formula, symmetry, method, opaque-surface solar absorptance α_sol [%]
Ir₅Ag, #190, ML-r²SCAN, 24.5
LaPdGa2Zn2, Pm-3, ML-r²SCAN, 38.6
TaInB2, Pmc21, ML-r²SCAN, 44.3
TaGa2P, Pnma, ML-r²SCAN, 46.4
SnNiTc₉Co₄Ga, #123, ML-r²SCAN, 32.1
NiW₃Sc₄, #166, ML-r²SCAN, 39.0
Ni₄Y₂SiAs₃, #115, ML-r²SCAN, 46.7
Au₃CoLa₄, #11, ML-r²SCAN, 39.5